Surrogate-model predictions

ML-HSE06 run on wurtzite GaN in P63mc, Te on N's site next to Zn on Ga's site (remark: shallow levels aren't counted) finished: double donor level (+1/+2) below E_c = 2.88 eV
ML-predicted HSE06 run on bixbyite indium(III) oxide in Ia-3, no. 206, carbon–chlorine defect pair (C_O–Cl_i) (remark: shallow levels aren't counted) finished: transition level (+3/+5) below E_c = 0.84 eV
estimated HSE06 run on h-boron nitride in P63/mmc, no. 194, chromium–copper defect pair (Cr_i–Cu_i) (remark: shallow levels aren't counted) finished: donor ionization energy (0/+1) = 1.94 eV
ML-estimated HSE06 run on wurtzite ZnO in P63mc, As on O's site next to In on Zn's site (remark: shallow levels aren't counted) finished: double donor level (+1/+2) below E_c = 2.15 eV
ML-predicted HSE06 run on cubic gallium arsenide, magnesium–molybdenum defect pair (Mg_Ga–Mo_Ga) (remark: shallow levels aren't counted) finished: acceptor level (-1/0) below E_c = 0.34 eV
ML-HSE06 run on monoclinic zirconium dioxide, cadmium–chlorine defect pair (Cd_Zr–Cl_O) (remark: shallow levels aren't counted) finished: transition level (+3/+4) below E_c = 4.88 eV
ML-predicted HSE06 run on ordered Hf0.5Zr0.5O2 in Pc, no. 7, selenium–lithium defect pair (Se_O–Li_i), an ordered alloy (remark: shallow levels aren't counted) finished: transition level (-1/+1) below E_c = 0.5 eV
ML-predicted HSE06 run on zinc-blende CdTe in F-43m, Al on Cd's site next to C on Te's site (remark: shallow levels aren't counted) finished: transition level (-1/+1) below E_c = 1.34 eV
ML-predicted HSE06 run on rock-salt magnesium oxide, chlorine–vacancy defect pair (Cl_O–V_Mg) (remark: shallow levels aren't counted) finished: acceptor level (-1/0) below E_c = 5.68 eV
ML-predicted HSE06 run on tetragonal SrTiO3 in I4/mcm, C on Ti's site next to a vacancy of Sr (remark: shallow levels aren't counted) finished: donor ionization energy (0/+1) = 2.77 eV
estimated HSE06 run on beta-silicon nitride, hafnium–indium defect pair (Hf_Si–In_Si) (remark: shallow levels aren't counted) finished: donor ionization energy (0/+1) = 5.71 eV
ML-predicted HSE06 run on 2H-MoS2 in P63/mmc, Zr on Mo's site next to interstitial N (remark: shallow levels aren't counted) finished: acceptor level (-1/0) below E_c = 1.34 eV
estimated HSE06 run on α-tin monoxide, molybdenum–niobium defect pair (Mo_Sn–Nb_Sn) (remark: shallow levels aren't counted) finished: double donor level (+1/+2) below E_c = 0.36 eV
estimated HSE06 run on 2H-aluminum nitride, lithium–vacancy defect pair (Li_Al–V_Al) (remark: shallow levels aren't counted) finished: transition level (-5/-4) below E_c = 1.8 eV
ML-predicted HSE06 run on zinc-blende gallium antimonide, phosphorus–sodium defect pair (P_Sb–Na_i) (remark: shallow levels aren't counted) finished: transition level (-1/+1) below E_c = 0.04 eV
ML-estimated HSE06 run on alpha-quartz SiO2 in P3221, F on O's site next to Re on Si's site (remark: shallow levels aren't counted) finished: acceptor level (-1/0) below E_c = 2.07 eV
surrogate HSE06 run on β-gallium(III) oxide in C2/m, no. 12, carbon–sodium defect pair (C_Ga–Na_Ga) (remark: shallow levels aren't counted) finished: double donor level (+1/+2) below E_c = 3.73 eV
ML-estimated HSE06 run on diamond (carbon), nitrogen–oxygen defect pair (N_C–O_C) (remark: shallow levels aren't counted) finished: acceptor level (-1/0) below E_c = 1.88 eV
ML-HSE06 run on monoclinic HfO2 in P21/c, Cu on Hf's site next to interstitial Cu (remark: shallow levels aren't counted) finished: transition level (-4/-2) below E_c = 0.11 eV
estimated HSE06 run on 4H-SiC in P63mc, Mg on Si's site next to S on Si's site (remark: shallow levels aren't counted) finished: acceptor level (-1/0) below E_c = 0.39 eV
estimated HSE06 run on quartz-type germania, phosphorus–yttrium defect pair (P_O–Y_Ge) (remark: shallow levels aren't counted) finished: double acceptor level (-2/-1) below E_c = 0.92 eV
estimated HSE06 run on rutile titanium dioxide, gallium–lithium defect pair (Ga_Ti–Li_Ti) (remark: shallow levels aren't counted) finished: double acceptor level (-2/-1) below E_c = 2.81 eV
ML-predicted HSE06 run on CuAu-I ordered InGaAs2 in P-4m2, N on As's site next to a vacancy of Ga, an ordered alloy (remark: shallow levels aren't counted) finished: double acceptor level (-2/-1) below E_c = 0.38 eV
ML-estimated HSE06 run on α-Al2O3 in R-3c, Ba on Al's site next to C on O's site (remark: shallow levels aren't counted) finished: transition level (-1/+1) below E_c = 4.08 eV